crystal; space group; system; theory; remark; result
VNi9Si2; P4/mmm; -; ML-GGA-PBEsol; -; bulk resistivity at room temperature 41.5 μΩ cm
solid solution of potassium in silver at a temperature of 450 K; -; -; ML-r2SCAN meta-GGA; -; grain boundary segregation free energy -0.88 eV
interface of gallium antimonide with GaAsSb (75% Sb) (substrate: InP(001)); -; -; ML-HSE06 + SOC; this method failed a lab check; VBO (first layer relative to the second layer) 0.21 eV
ErAu2/3C-SiC(001) Schottky contact; -; -; ML-r²SCAN with HSE06 band edges; "this method failed a lab check; 4f levels left out"; electron Schottky barrier 0.48 eV
C8H5ClN2O2; P2_1/c; -; ML-r²SCAN and r²SCAN+rVV10; -; static dielectric constant ε0 4.40
Au; Fm-3m; dilute Ta solute; ML-r2SCAN meta-GGA; -; solution energy E_sol (elemental solute reference) 0.41 eV
ruthenium(0001)–1L-SnSe2 interface; -; -; ML-r²SCAN+rVV10 with HSE06 band edges; this method failed a lab check; electron Schottky barrier 0.31 eV
Li8GeO3N2; I-4m2; N-site Sr; ML-HSE06 hybrid DFT; further charges may be stable; acceptor level (0/−) above Ev 3.26 eV
interface of Si0.34375Ge0.625Sn0.03125 with SiGe (50% Ge) (substrate: Si(110)); -; -; ML-HSE06 + SOC; this method failed a lab check; VBO (first layer relative to the second layer) 0.27 eV
Na23N8H; Pmn21; (010) surface; ML-r2SCAN meta-GGA; -; surface energy 0.32 J m⁻²
Mo5C3Al2; C222; -; ML-GGA-PBEsol; -; bulk resistivity at room temperature 65 μΩ cm
LiZrS2; P-3m1; (10-12) slab; ML-r²SCAN+rVV10; -; surface energy 0.74 J m⁻²
arsenic monoxide; P-3m1; neutral O monovacancy, O-rich; ML-r²SCAN+rVV10; -; formation energy 2.66 eV
Ba3RaLi2V2O12; Cm; Li_i diffusion, ion charge: 1, path: the easiest; ML-HSE06 on a learned potential's paths; -; migration energy ΔEm 0.30 eV
bismuth(0001) coating on Sr-terminated strontium stannate (010); -; -; ML-r²SCAN+rVV10; this method failed a lab check; work of separation 0.37 J m⁻²
CaNiP2; Pmc2_1; -; ML-GGA-PBEsol; -; bulk modulus K 94 GPa
C8H20NiO8; P-1; -; ML-r²SCAN+rVV10; -; predicted energy band gap 3.04 eV
amorphous Cu88Nb12 oxide; -; -; ML-r2SCAN meta-GGA; a learned potential made the glass; dielectric constant κ (static) 16.0
interface of calcium hafnate with PbTi0.75Ge0.25O3 (substrate: SrTiO3(001)); -; -; an ML model of a dielectric-dependent hybrid + SOC; this method failed a lab check; VBO (first layer relative to the second layer) -1.46 eV
NaTlPb2I6; R3; -; ML-r²SCAN+rVV10; -; mh 0.82 m₀
MgZn4In3; R3m; -; ML-r2SCAN meta-GGA; -; ΔHf 0.04 eV atom⁻¹
amorphous Co90Al10; -; -; ML-r2SCAN meta-GGA; a learned potential made the glass; volumetric mass density 8.26 g cm⁻³
CaNi; Pm-3m; (100) slab; ML-r2SCAN meta-GGA; -; surface energy 1.00 J m⁻²
YMgPdGa; F-43m; single Ga ↔ Pd site swap, charge: 0; ML-r2SCAN meta-GGA; -; ΔE for site exchange of a nearby atom pair 0.26 eV